Estimates, from a fitted model

For each compound: ML-estimated volume per atom [Å³]; ML-estimated formation enthalpy [eV per atom]
Rb2LaTa2IO7: 18.10, -2.91
Ca0.1Cd1.9B2O5: 11.44, -2.16
cubic LiSr4(InN2)3 (Im-3m, No. 229): 16.41, -0.61
CsRuHTa2S8: 23.4, -0.91
cubic BrAg2Sn (Fm-3m, No. 225): 23.0, -0.26
Ba4As2Te: 37.7, -1.44
CsAlGe2O6: 15.64, -2.39
CsSi2AsO6: 16.40, -2.54
Cs2AgCrF6: 17.37, -2.74
Dy6OsSb2: 26.4, -0.74
TiP2H2CO8: 11.90, -2.13
NCoGe2: 12.74, -0.11
Fe2Pt2O7: 10.55, -1.09
AlSiH9C3Br2O: 13.44, -0.58
P2WC16Br4: 21.2, 0.27
RbLiW4O13: 13.75, -2.25
Ba3Y2As4Se16: 28.4, -1.05
Bi3Ca4GdO10: 15.89, -2.51
CaLaFeO4 (I4/mmm): 13.05, -2.95
Mn2Ag: 15.84, 0.04
BCaPt4: 15.72, -0.64
monoclinic CrFeF5 (C2/c, No. 15): 12.63, -2.74
Li0.495Rb0.005MnO2: 10.06, -2.06
PdGa3As2: 18.75, -0.43